Crystal	Symmetry	Functional	Result
monoclinic W2MoN5(102) slab	Pc, no. 7	ML-DFT (r2SCAN)	surface energy 2.42 J/m²
monoclinic Mn3ZnCr6Co2O18(010) slab	Cc, no. 9	ML-r2SCAN+U	ionization energy 5.24 eV